Estimates, from a fitted model

Columns: ML-estimated lattice component of the thermal conductivity [W/(m K)]; ML-estimated highest phonon frequency [cm⁻¹]
GdSi$_{3}$Au: 4.9 393
SmPd₂In: 2.3 176
Nd2ZnO4 (I-43d): 3.5 606
Tl$_{0.8}$InZn$_{0.2}$Se$_{2}$: 0.48 233
RbCaGd15Si10: 1.9 285
RuGe$_{0.08}$Sb$_{2}$Te$_{0.92}$: 1.4 235
Sn$_{2}$TeS: 0.79 215
AsBiTe3: 0.78 170
Ge$_{3}$Sb$_{19}$Se$_{6}$S$_{9}$: 0.57 264
TiSeS0.94N0.06: 1.7 415
HfNiSb6: 1.6 214
La$_{0.85}$Co$_{3.75}$Rh$_{0.25}$Sb$_{12}$: 2.4 254
ErSi6V6: 10 485
TiCoGd: 6.0 252
Na$_{2}$S$_{2}$Sb: 0.9 322
SnTe$_{0.92}$S$_{0.08}$: 1.6 80.0